Estimated by a model fitted to DFT

1. Pt2Ge(11-21)/Er2O2Se(01-11): estimated r²SCAN+rVV10 (remark: this method failed a lab check: work of separation) work of separation 1.3 J m-2
2. Ac(110)/CaMoO4(001): estimated r²SCAN+rVV10 (remark: this method failed a lab check: work of separation) work of separation 1.21 J m-2